About these data: all values are estimated by a machine-learned model of the named method and are neither calculated nor measured. Some random noise has been added.

For the Sc(0001)/B-ended ZrB2(0001) (aluminium diboride structure) stack with 0.43 ML of F between the layers (remark: not checked against measurements), we find the surrogate r2SCAN work of separation after relaxation to be 5.99 J/m2.
Property: binding energy (drop in energy from two distant neutral defects to one neutral pair); system: the 1NN complex of O occupying one Si site with interstitial Cl in Si; surrogate HSE06 value: about 3.3 eV.
Evaluating the association energy (energy released on pairing, with all species neutral) for an interstitial Pd atom with the Ge-on-Ga substitution as its nearest neighbour in zinc-blende GaAs with surrogate HSE06 gives 0.6 eV.
For the pair binding energy (energy of the isolated neutral defects minus that of the neutral pair) for S at an interstitial site as a nearest neighbour of In occupying one Al site in AlAs, the surrogate HSE06 value is 0.7 eV.
Here the interfacial dopant segregation energy for the TaGe2 (CrSi2 type)/Si(001) heterointerface hosting the As-on-Si substitution (remark: an idealized interface) is given by surrogate r2SCAN as about -0.8 eV.
Surrogate HSE06 | SiGe, ordered as zinc blende (the real alloy is random) containing one Mn atom in an interstitial position and Ba at a site normally held by Ge as nearest neighbours | neutral-pair binding energy (positive when the pair is more stable than its separate neutral parts) | about 2.6 eV
For the relaxed film-substrate work of separation for the Mg(0001)/B-ended MgB2(0001) (aluminium diboride structure) stack with Zr at an areal density of 5.3 nm^-2 between the layers (remark: not checked against measurements), the surrogate r2SCAN value is about 2.1 J/m².
The short answer is that the surrogate HSE06 complex binding energy (sum of the two neutral formation energies minus that of the neutral pair) for a substitutional Y atom as a nearest neighbour of an extra Cl atom between lattice sites in germanium is 2.1 eV.
Based on surrogate r2SCAN, the relaxed film-substrate work of separation for CuAu(101) bonded to B-ended aluminium diboride-type NbB2(0001) with Cl at 2/3 monolayer coverage in between (remark: not checked against measurements) is estimated at about 0.8 J/m2.
Applied to Se on the Si sublattice sitting between the TiOs film and the Si(111) surface (remark: an idealized interface), surrogate r2SCAN gives the best-site segregation energy as about -2.06 eV.
Note on the Zr interstitial in the first coordination shell of the Cd-on-Si substitution in Si: neutral-state binding energy with surrogate HSE06 is about 1.89 eV.
What does surrogate r2SCAN give for the relaxed separation energy per unit area of the Ag(111)/Ti-ended Ti5Si3(0001) (Mn5Si3 structure) stack with 1.0e15 O atoms per square centimetre between the layers (remark: not checked against measurements)? 0.5 J/m2.
The surrogate r2SCAN result for the work of separation (relaxed separated slabs minus the joined interface, per unit area, with the impurity on its preferred side) of a film of Cr(110) on rock salt-type LiCl(001) with 7.8e14 Zr atoms per square centimetre at the interface (remark: not checked against measurements) is 0.5 J/m2.
For molybdenum disilicide-type MoSi2(001) coated with Al(001), with B at 1/2 monolayer coverage at the boundary (remark: this method has passed no lab check, and failed one on pairs that react), the impurity-modified work of separation at the surrogate r2SCAN+rVV10 level of theory is 2.7 J/m2.
At the surrogate r2SCAN level, the interfacial dopant segregation energy for Au at an interstitial site at the Si(001) face beneath a layer of amorphous ErLaO3 (remark: an idealized interface; a learned potential made the glass) is -1.66 eV.
We report the surrogate HSE06 pairwise binding energy for Sr substituting for Ge adjacent to an extra Co atom between lattice sites in SiGe, ordered as zinc blende (the real alloy is random) (remark: all defects neutral) as about 2.73 eV.
The surrogate r2SCAN number for the dopant segregation energy of the TiN (rock salt)/Si(110) interface with one Fe atom in an interstitial position (remark: an idealized interface) is -2.7 eV.
If surrogate HSE06 is used for an extra Al atom between lattice sites held at a vacancy whose nearest neighbours include two Si in Ge (Fd-3m), the resulting incremental binding energy (separate cluster and interstitial minus the combined complex, all neutral) is 5.6 eV.
